| compound | symmetry | system | theory | remark | result |
|---|---|---|---|---|---|
| magnesium mercury zinc fluoride (MgHgZnF6) | P-31c, #163 | - | ML-r²SCAN | - | enthalpy of formation -2.65 eV per atom |
| mercury beryllium sulfide (Hg2BeS3) | P3_1, #144 | - | ML-r2SCAN+rVV10 | - | enthalpy of formation -0.50 eV per atom |
| Bi3I3KNO2 | P2_1, #4 | - | ML-HSEsol | - | estimated electronic band gap 2.57 eV |
| monoclinic GdKO8W2 | - | evaluated at temperature T = 300 K | ML-r²SCAN | - | k_L (no isotope scattering) 2.70 W/m·K |
| a-Ti0.67Si0.23Y0.1O1.95 | - | - | an ML model of a learned potential | - | density 3.90 g/cm^3 |
| CuHg2 intermetallic | P6/mmm, #191 | - | ML-r²SCAN | - | estimated electronic band gap 0.00 eV |
| YGa2/β-Ga2O3(-201) Schottky junction | - | - | ML-r2SCAN with HSE06 band edges | this method failed a lab check | E_c − E_F at the interface -0.22 eV |
| LaAl0.75Lu0.25O3/KNbO3 on Sr0.5Pb0.5ZrO3(001) | - | - | an ML model of a dielectric-dependent hybrid+SOC | this method failed a lab check | conduction-band edge of KNbO3 above that of LaAl0.75Lu0.25O3 -3.07 eV |
| La7O16Sc3SrZn | P1, #1 | - | ML-r²SCAN | - | hole effective mass m_p* 3.10 m_e |
| Ag3NiSb | I-42d, #122 | - | ML-r²SCAN | - | shear modulus 25.2 GPa |
| Ca4La4Cu2Ge | Cm | - | ML-r²SCAN | - | ω_p 1.45 eV |
| junction between Al0.25Ga0.75As0.5625Sb0.4375 and In0.4375Al0.4375Ga0.125As, (110) orientation, at the in-plane lattice constant of In0.75Al0.25As | - | - | ML-HSE06+SOC | this method failed a lab check | conduction-band edge of In0.4375Al0.4375Ga0.125As above that of Al0.25Ga0.75As0.5625Sb0.4375 -0.18 eV |
| Rb2V3Cu4SbSe11 | P21 | - | ML-r2SCAN+rVV10 | - | hole effective mass m_p* 2.93 m_e |
| Sr2PdO3 | Immm | neutral O vacancy, O-rich | ML-r²SCAN | - | defect formation energy 2.94 eV |
| CMo2N2Ti5 | I4/m, #87 | - | ML-r²SCAN | - | estimated electronic band gap 0.00 eV |
| Cu(111) on BaSO4(100) (baryte structure) | - | - | ML-r2SCAN+rVV10 with HSE06 band edges | - | E_c − E_F at the interface 3.33 eV |